Surrogate-model predictions for real and hypothetical materials (not calculations)

rhombohedral calcium cadmium oxide (CaCdO₂) [R-3m] by ML-HSE06 with spin-orbit coupling where it matters, over all directions → CBM effective mass 0.32 m_0